Estimates for ideal, clean interfaces

compound, method, interface separation energy [J m⁻²]
tetragonal CaO2(001)/orthorhombic FeSe2(010) interface, ML-r2SCAN+rVV10, 0.3
tetragonal AgAlSe2(110)/cubic CaO(100) interface, ML-r2SCAN+rVV10, 0.7